# Predictions of a model fitted to DFT for possibly hypothetical materials (not first-principles results)

Formula & Symmetry & System & Functional & Isochoric heat capacity [MJ/(m³ K)] \\
\hline
LaAlGe$_{3}$O$_{9}$ & #148 & at 300 K & ML-r²SCAN & 2.62 \\